Estimates from a network trained on simulations for materials that may not exist.

Formula & Functional & Remark & Electron injection barrier [eV] \\
\hline
hexagonal Ti(10$\bar{1}$1)/trigonal CaSb$_{2}$O$_{6}$(11$\bar{2}$0) stack & ML-r2SCAN+rVV10 with HSE06 band edges & this method failed a lab check & 0.43 \\